Every entry in this file is a machine-learned estimate of what the listed functional would return, not a calculated or measured result. Some random noise has been added.

Within the ML-predicted HSE06 approximation, the cluster binding energy (isolated neutral vacancy and dopants minus the neutral cluster) for a complex of one vacancy and two Mg and one Zn on adjoining lattice sites in Si (Fd-3m) takes the value 5.7 eV.
Checked the ML-predicted HSE06 neutral-pair binding energy for the 1NN complex of a single Fe atom replacing Ge with Sr at a site normally held by Ge in SiGe (F-43m) and got about 1.3 eV.
According to ML-predicted HSE06, the pair binding strength (energy by which the neutral pair lies below its separate neutral constituents) for interstitial H in the first coordination shell of substitutional Sr on the Al site in Al2O3 (R-3c) equals 6.03 eV.
Going by ML-predicted HSE06, the binding energy of the added interstitial for a single Sn4V defect in germanium with a single Zn interstitial attached (remark: all defects neutral) should be about 2.41 eV.
According to ML-predicted HSE06, the overall cluster binding energy (all species neutral, positive when more stable than the fully separated parts) for a complex of one vacancy and one Zn and two As on adjoining lattice sites in Ge (Fd-3m) equals 4.2 eV.
